## melt-quenched amorphous B-Fe-Si (27 at.% Fe and 10 at.% Si, balance B)
ML-DFT-r2SCAN results
remark: a learned potential made the glass; the modulus is about 15% above a fully relaxed glass's
Young's modulus: 218 GPa

## Be2GeTe4 (P-42c)
ML-DFT-r2SCAN results
bulk modulus: 40.7 GPa

## melt-quenched amorphous SiLaZrON (21.4 at.% Si, 8.3 at.% La, 6.5 at.% Zr, 54.9 at.% O and 8.9 at.% N)
ML-DFT-r2SCAN results
remark: a learned potential made the glass
static dielectric constant ε_0: 12.1

## Ca3MgIr4Pt4Rh4 (Pmmm)
ML-DFT-r2SCAN results
E_form: -0.43 eV atom⁻¹

## Sn8CrMgGe7F50 (P21212)
ML-DFT-r2SCAN results
electron effective mass: 6.8 m₀

## melt-quenched amorphous silicon aluminum oxide (Si0.8Al0.2O1.9)
ML-r2SCAN+rVV10 results
remark: a learned potential made the glass
formation energy: -2.98 eV atom⁻¹

## rhombohedral ZnSnO3 (11-20)/cubic AlP (100) stack
ML-r2SCAN+rVV10 with HSE06 band edges results
valence band offset (film relative to the substrate): -2.14 eV

## melt-quenched amorphous Co-Sc-Zr-Te (26 at.% Sc, 12 at.% Zr and 7 at.% Te, balance Co)
ML-DFT-r2SCAN results
remark: a learned potential made the glass
dens.: 6.48 g cm⁻³

## a-SiO2–crystalline Hf3ScN4 interface
ML-DFT-r2SCAN results
remark: a learned potential made the glass; this method failed a lab check
gate electrode EWF: 4.34 eV

## 1L GeS/VS2 interface
ML-r2SCAN+rVV10 with HSE06 band edges results
remark: this method failed a lab check
electron injection barrier: 2.09 eV

## ZrGa on H-terminated diamond(110)
ML-DFT-r2SCAN results
interfacial energy: 0.67 J m-2

## amorphous Sb9Ta91
ML-r2SCAN with HSE06's shift results
remark: a learned potential made the glass; this method failed a lab check
estimated Tauc optical gap: 2.74 eV

## 1L PdS2/Zr (0001) interface
ML-r2SCAN+rVV10 with HSE06 band edges results
remark: this method failed a lab check
electron injection barrier: 1.37 eV

## ZrCuFrS3 (Cmcm), (021)-oriented surface, from the bulk band edges
ML-DFT-HSE06 results
VBM depth below vacuum: 4.73 eV

## Tl4Cs2O7 (P-4m2)
ML-DFT-r2SCAN results
ε_elec from r2SCAN: 5.74

## 2L-YBr2
ML-r2SCAN+rVV10 results
remark: this method failed a lab check
separation energy per unit area: 0.195 J m-2